Output of a DFT surrogate for possibly hypothetical materials (not first-principles results)

Compound & Space group & Theory & Energy of formation [eV per atom] \\
\hline
AlCuSnSe3S & #62 & ML-DFT (r2SCAN) & -0.63 \\
SrAg5Sn7 & #174 & ML-DFT (r2SCAN) & -0.04 \\